Machine-learning estimates, not calculations

Crystal & Theory & Remark & Work of separation W_sep [J/m^2] \\
\hline
F-43m SiC(110) on Pnma MoO3(100) & estimated r²SCAN+rVV10 & - & 1.7 \\
Fm-3m K2SnCl6(110) with a R32 Ga7Te10(01-12) overlayer & estimated r²SCAN+rVV10 & - & 0.3 \\
R-3m RbTmS2(10-14) with a Pnnm PtGe2(110) overlayer & estimated r²SCAN+rVV10 & this method failed a lab check: work of separation & 0.8 \\
P-3m1 MgBe2N2(10-11) on Fm-3m MgO(100) & estimated r²SCAN+rVV10 & - & 1.7 \\
Pm-3m TbZn(110) on Cmcm ScGe2(010) & estimated r²SCAN+rVV10 & - & 2.4 \\
P4/nmm BaHBr(001) with an I41/amd WB(001) overlayer & estimated r²SCAN+rVV10 & this method failed a lab check: work of separation & 0.6 \\
P-3m1 Sc2C(01-11) with a C2/m Ni3Sn4(100) overlayer & estimated r²SCAN+rVV10 & - & 3 \\
P6/mmm YSi2(10-10) on Pm-3m RbCaF3(100) & estimated r²SCAN+rVV10 & this method failed a lab check: work of separation & 0.4 \\
P63/mmc Re(0001) on P21/c Pd7Se2(10-1) & estimated r²SCAN+rVV10 & - & 3.5 \\
Pbca HfO2(010) with an I4/mcm Ir3Si(001) overlayer & estimated r²SCAN+rVV10 & this method failed a lab check: work of separation & 2.6 \\
Pm-3m NiAl(110) on R-3c AlF3(11-20) & estimated r²SCAN+rVV10 & this method failed a lab check: work of separation & 0.6 \\
P-3m1 CaMg2N2(0001) with a Fm-3m PtIn2(111) overlayer & estimated r²SCAN+rVV10 & this method failed a lab check: work of separation & 1 \\
Pm-3m TaIr3(100) with an I4/mmm MoSi2(001) overlayer & estimated r²SCAN+rVV10 & - & 5.3 \\
P4/mmm TiAl(001) on Fm-3m Co2MnSi(111) & estimated r²SCAN+rVV10 & - & 5.2 \\
C2/m As2Te3(100) with an I41/a SrAu2O4(100) overlayer & estimated r²SCAN+rVV10 & - & 1.4 \\
I41md TaAs(103) on P42/mmc PtS(112) & estimated r²SCAN+rVV10 & this method failed a lab check: work of separation & 1.5 \\
scheelite-type HfGeO4(112) with a Co(0001) overlayer & estimated r²SCAN+rVV10 & this method failed a lab check: a work of adhesion's change between two substrates & 1.9 \\
Pm-3m SrTl(111) with a P4/mbm Hf3Si2(110) overlayer & estimated r²SCAN+rVV10 & - & 2.4 \\
P4/nmm SnO(001) with a P-31m SrSb2O6(10-12) overlayer & estimated r²SCAN+rVV10 & - & 0.7 \\
I4/mcm Pt3Ge(112) with a P6/mmm ThNi2(10-11) overlayer & estimated r²SCAN+rVV10 & - & 3.7 \\
I-42d ZnSiAs2(100) with an Im-3m Nb(110) overlayer & estimated r²SCAN+rVV10 & this method failed a lab check: work of separation & 2.7 \\
P4/nmm CaHI(001) on Fd-3m Ge(100) & estimated r²SCAN+rVV10 & - & 0.3 \\
Fm-3m PbS(100) with a P213 PdGa(100) overlayer & estimated r²SCAN+rVV10 & this method failed a lab check: work of separation & 0.9 \\
ilmenite-type ZnTiO3(10−14) with a NiAl(110) overlayer & estimated r²SCAN+rVV10 & this method failed a lab check: a work of adhesion's change between two substrates & 1.7 \\
F-43m ZnTe(110) with a P2/c InNbO4(110) overlayer & estimated r²SCAN+rVV10 & - & 0.5 \\
Fd-3m YNi2(100) with a Pm-3m Cu3Au(110) overlayer & estimated r²SCAN+rVV10 & - & 3.4 \\
Al-terminated 312 MAX-type Ti3AlC2(0001) with a Cd(0001) overlayer & estimated r²SCAN+rVV10 & this method has passed no lab check, and failed one on pairs that react & 1.5 \\
I4/mmm In(110) with a P4/mbm V3B2(201) overlayer & estimated r²SCAN+rVV10 & - & 2.3 \\
Im-3m Nb(110) with a Fd-3m NdMg2(100) overlayer & estimated r²SCAN+rVV10 & - & 2.6 \\
Pm-3m Ba3SnO(100) on P63/mmc Re(0001) & estimated r²SCAN+rVV10 & - & 2.2 \\
K(110) on NbB(111) (CrB structure) & estimated r²SCAN+rVV10 & this method has passed no lab check, and failed one on pairs that react & 1 \\
I41/amd SrCu2O2(100) with a Fm-3m NiSi2(111) overlayer & estimated r²SCAN+rVV10 & this method failed a lab check: work of separation & 1.6 \\